Machine-learning estimates, not calculations

[ML-predicted r2SCAN+rVV10] VH2(111) (Fm-3m) deposited on Ru(0001) (P63/mmc): work of separation = 4 J/m²